compound, space group, case, method, result
SrPdV2O8, P-3, -, ML-DFT-r2SCAN, predicted least direct gap with spin-orbit coupling 2.08 eV
Pt2TiZn, P-43m, -, ML-DFT-r2SCAN, elastic constant (C33) 255 GPa
Pd5InAl4, P4/mmm, -, ML-DFT-r2SCAN, states at the Fermi level 0.297 per eV per atom
BaSr3Ag4Bi4, C2/m, -, ML-r2SCAN+rVV10, reflectance (633 nm) 48.2 %
Fm-3m Al(111) on P-3m1 CdAl2C2(0001), -, -, ML-r2SCAN+rVV10, shortest distance across 2.36 Å
junction between In0.3125Al0.6875As0.5Sb0.5 and InP (substrate: In0.75Ga0.25P(110)), -, -, ML-HSE06+SOC, predicted first layer's gap 0.97 eV
Mg5Be5Sn2Te12, C2/m, at 300 K, ML-r2SCAN+rVV10, frequency below which heat is carried (50%) 37.1 cm-1
Ru2MoGa, Fm-3m, -, ML-DFT-r2SCAN, largest atomic moment 0.50 μB
Zn3GaNi6Pt8, C2/m, -, ML-DFT-r2SCAN, Debye temperature 324 K
SrWSbO6, P312, -, ML-r2SCAN shifted to the HSE06 gap, onset of direct absorption at 10 per μm 2.56 eV
In2Mo3Rh7, R-3m, -, ML-DFT-r2SCAN, highest plasma frequency 4.18 eV
LaRh12B6, R-3m, -, ML-DFT-r2SCAN, interband ε2 (1 eV) 39.4